A fitted model's guesses for materials that may not exist

Calculations on Zr3Ir2 (P4/mbm) with ML-r²SCAN yield a compression modulus of 170 GPa.
With an ML model of a dielectric-dependent hybrid with spin–orbit coupling, we obtain for a Ba0.5Sr0.5ZrO3/CaZr0.75Hf0.25O3 heterostructure, strained to K0.5Ag0.5NbO3 (001) (remark: this method failed a lab check) an electron barrier from Ba0.5Sr0.5ZrO3 into CaZr0.75Hf0.25O3 of 0.8 eV.
With ML-HSE06, we obtain for the (11-1) surface of Pb2CaTeO6 (P21/c) (from the bulk band edges) an ionization energy of 6.1 eV.
With ML-r²SCAN, we obtain for Ag7Mg12Sr2 (P-6) a Drude plasma frequency of 4.7 eV.
With ML-r²SCAN, we obtain for ZrScW2O8 (C2/m) a compression modulus of 218 GPa.
With ML-r²SCAN, we obtain for the (001) surface of Ga3IrLa2 (Cm) a surface energy per unit area of 0.9 J m-2.
With ML-r²SCAN, we obtain for MnZnCu2IrO8 (P1) (temperature: 300) a Tr(κL)/3 of the isotopically pure material at 300 K (BTE, r2SCAN functional) of 6 W/m·K.
Calculations on Ir4La2Ge3P (P-4m2) with ML-r²SCAN yield an estimated VBM–CBM gap of 0.0 eV.
With ML-r2SCAN+rVV10, we obtain for a-ZrO2-Nb2O5-Bi2O3 (molar ratio 69.3:27.5:3.3) (remark: a learned potential made the glass) an E_form of -3.2 eV atom⁻¹.
With ML-r²SCAN, we obtain for the (001) surface of K2Cd(NH2)4 (P-1) a surface energy per unit area of 0.1 J m-2.
With ML-r²SCAN, we obtain for Zn3InNi3Ge6 (C2) a formation energy per atom of -0.1 eV atom⁻¹.
With ML-r²SCAN, we obtain for InLi2Te (Pbcm) a Drude plasma frequency of 3.2 eV.